compound, symmetry, case, theory, remark, transition level above valence band (+1/0) [eV]
BiB2O4F, P32, Cl_O defect, ML-DD-RSH-CAM, further charges may be stable, 5.73